Calculated results with some random noise added

4H-SiC (P63mc), Be on Si's site next to Ge on Si's site
functional: approximate HSE06 hybrid DFT
transition level above valence band (-1/-2): 1.18 eV